ML estimates.

| Formula | Space group | Functional | Remark | Result |
|---|---|---|---|---|
| amorphous Ni65Bi19Nb8Ge8 oxide | - | ML-r2SCAN+rVV10 | a learned potential made the glass | material density 6.46 g/cm^3 |
| (11-21)-oriented trigonal Rh2YLaAs2 surface | P-3m1 | ML-DFT-r2SCAN | - | work function 3.60 eV |
| Ti2Ga contact to CdTe (001) | - | ML-DFT-r2SCAN | - | energy per unit interface area 0.48 J/m^2 |
| (130)-oriented orthorhombic AuPd35ZnMg14Y21 surface | Immm | ML-DFT-r2SCAN | - | work function 3.44 eV |